Estimated by a model fitted to DFT

| Compound | Space group | Case | Functional | Remark | Result |
|---|---|---|---|---|---|
| α-gallium mononitride | - | F-Cu pair (F_i–Cu_i) | ML-predicted HSE06 hybrid DFT | - | Eb (energy cost of separating the pair) for Cu_i• + F_i′ → (Cu_i–F_i)× 0.92 eV |
| quartz (silicon(IV) oxide) | P3221 | N-Fe pair (N_i–Fe_i) | ML-estimated HSE06 hybrid DFT | shallow levels aren't counted | E(0/-1) - E_VBM 6.03 eV |
| 4H-SiC | P63mc | Al on Si's site next to interstitial Cr | estimated HSE06 hybrid DFT | shallow levels aren't counted | E(0/-1) - E_VBM 3.02 eV |
| α-aluminum(III) oxide | R-3c | K-Ge pair (K_i–Ge_Al) | ML-predicted HSE06 hybrid DFT | shallow levels aren't counted | E(0/-2) - E_VBM 7.12 eV |